# A fitted model's guesses for materials that may not exist

ML-r2SCAN run on Al8 Ba3 In4 Zr3 [#166] finished: N(EF) = 0.426 per eV per atom